Learned estimates of DFT results for possibly hypothetical materials:

Task: estimate the ML-RPBE result for the (100) surface of Ga9Ge2SiBiAu5 (C2).
Answer: adsorption energy of O by RPBE 0.11 eV

Q: What does an ML model of the study of adsorption in HSE06+D4 (starting from r²SCAN's structures) give for the (001) face of Ca2Sc7TaW3N16 (P2/m, no. 10)?
A: The adsorption energy of S by HSE06+D4 is -0.73 eV.

Task: estimate the ML model of the study of adsorption in HSE06+D4 (starting from r²SCAN's structures) result for the (10-10) face of Ti4TaN3 (P63/mmc, no. 194).
Answer: adsorption energy of O by HSE06+D4 -3.25 eV

Task: estimate the ML-r2SCAN result for the (221) surface of Ga2Rh5Pt (Pbam).
Answer: adsorption energy of O by r2SCAN 0.30 eV

Task: estimate the ML model of the study of adsorption in HSE06+D4 (starting from r²SCAN's structures) result for the (010) face of NaScSiO4 (Pnma, no. 62).
Answer: adsorption energy of H by HSE06+D4 0.84 eV

Task: estimate the ML-BEEF-vdW, on RPBE's structures result for the (0001) face of Mo2Al2C (P-3m1, no. 164).
Answer: adsorption energy of OH by BEEF-vdW -1.39 eV

Task: estimate the ML model of the study of adsorption in HSE06+D4 (starting from r²SCAN's structures) result for the (100) face of Co2ZrSi (Fm-3m, no. 225).
Answer: adsorption energy of H by HSE06+D4 -1.02 eV

Task: estimate the ML model of the study of adsorption in HSE06+D4 (starting from r²SCAN's structures) result for the (11-24) face of ThFeCo4 (P-6m2, no. 187).
Answer: adsorption energy of F by HSE06+D4 -2.31 eV